Rough figures, taken from calculations and perturbed at random.

For Si substituting for Al, Ga or In at the In0.5Al0.5As/In0.5Ga0.5As(001) interface (1.44×10¹⁴ per cm²), approximate r²SCAN gives the segregation energy (from the interior of In0.5Ga0.5As) as about 0.02 eV.
In the approximate r²SCAN description of Se replacing As at the interface between AlAs and the GaAs(001) substrate (1.56×10¹⁴ per cm²), the segregation energy (from the interior of AlAs) is about 0.1 eV.
Based on approximate HSE, the segregation energy (from the interior of Si) for S in place of Ge or Si at the interface of Ge on Si(110) (1.59×10¹⁴ per cm²) is estimated at -0.4 eV.
System: the Si-on-Si0.75Ge0.25(001) heterojunction with Sn incorporated on an interfacial Ge or Si lattice site (1.66×10¹⁴ per cm²) (remark: the alloy is an ordered stand-in); functional: approximate HSE; segregation energy (from the interior of Si): -0.06 eV.
The approximate HSE functional places the segregation energy (from the interior of GaAs) for Zn substituting for Al or Ga at the AlAs/GaAs(001) interface (1.56×10¹⁴ per cm²) at about 0.00 eV.
Turning to N replacing As at the interface between In0.25Ga0.75As and the GaAs(001) substrate (0.78×10¹⁴ per cm²), the approximate r²SCAN segregation energy (from the interior of GaAs) amounts to about -0.16 eV.
The value we adopt for the approximate r²SCAN segregation energy (from the interior of Ge) of aluminum occupying the germanium site at the interface of GaAs grown on (001)-oriented germanium (1.55×10¹⁴ per cm²) is -0.69 eV.
The segregation energy (from the interior of GaN) that approximate r²SCAN assigns to In substituting for Al or Ga at the AlN/GaN(0001) interface (2.85×10¹⁴ per cm²) is -0.1 eV.
The approximate r²SCAN result for the segregation energy (from the interior of Si) of a substitutional In impurity (Ge or Si site) at the Si0.5Ge0.5-on-Si(110) interface (0.6×10¹⁴ per cm²) (remark: the alloy is an ordered stand-in) is about -0.18 eV.
At the approximate HSE level, the segregation energy (from the interior of GaAs) for Si in place of Al or Ga at the interface of AlAs on GaAs(001) (1.56×10¹⁴ per cm²) is about 0.0 eV.
The predicted segregation energy (from the interior of GaAs) for Se substituting for As or P at the In0.5Ga0.5P/GaAs(001) interface (1.56×10¹⁴ per cm²), using approximate HSE, is -0.08 eV.
Within the approximate HSE approximation, the segregation energy (from the interior of GaAs) for Sb replacing As at the interface between In0.25Ga0.75As and the GaAs(001) substrate (1.56×10¹⁴ per cm²) takes the value about 0.00 eV.
Note that the approximate r²SCAN segregation energy (from the interior of Si) for Bi in place of Ge or Si at the interface of Si0.75Ge0.25 on Si(001) (1.69×10¹⁴ per cm²) (remark: the alloy is an ordered stand-in) is 0.0 eV.
The entry for Sc in place of Al, Ga or In at the interface of In0.5Al0.5P on In0.5Ga0.5P(001) (1.55×10¹⁴ per cm²) records the approximate r²SCAN segregation energy (from the interior of In0.5Ga0.5P) as about 0.1 eV.
Going by approximate HSE, the segregation energy (from the interior of Si) for the Si-on-Si0.75Ge0.25(001) heterojunction with Sn incorporated on an interfacial Ge or Si lattice site (1.66×10¹⁴ per cm²) (remark: the alloy is an ordered stand-in) should be about 0.0 eV.
For the segregation energy (from the interior of Al0.25Ga0.75N) for Si substituting for Al or Ga at the Al0.25Ga0.75N/GaN(0001) interface (0.95×10¹⁴ per cm²), the approximate r²SCAN value is -0.06 eV.
